Estimated by a model fitted to DFT

Crystal & Method & Remark & Work of separation [J/m²] \\
\hline
Sm(0001) [P6$_{3}$/mmc] grown on CuAl(10$\bar{1}$) [C2/m] & estimated r²SCAN+rVV10 & - & 2.79 \\
TaRuSb(110) [F$\bar{4}$3m] grown on AlSb(110) [F$\bar{4}$3m] & estimated r²SCAN+rVV10 & - & 2.31 \\
SnF$_{3}$(110) [Fm$\bar{3}$m] grown on CoO(100) [Fm$\bar{3}$m] & estimated r²SCAN+rVV10 & - & 1.05 \\
ZrGeO$_{4}$(112) [I4$_{1}$/a] grown on ZrSiO$_{4}$(100) [I4$_{1}$/amd] & estimated r²SCAN+rVV10 & - & 1.77 \\
Sr(111) on top of rutile-type GeO$_{2}$(101) & estimated r²SCAN+rVV10 & this method failed a lab check: a work of adhesion's change between two substrates & 3.56 \\
Ca(100) [Fm$\bar{3}$m] grown on PtAl(100) [P2$_{1}$3] & estimated r²SCAN+rVV10 & - & 2.25 \\
YGe(001) [Cmcm] grown on NbO(100) [Pm$\bar{3}$m] & estimated r²SCAN+rVV10 & - & 2.48 \\
PtIn$_{2}$(111) [Fm$\bar{3}$m] grown on PtCoO$_{2}$(0001) [R$\bar{3}$m] & estimated r²SCAN+rVV10 & - & 3.68 \\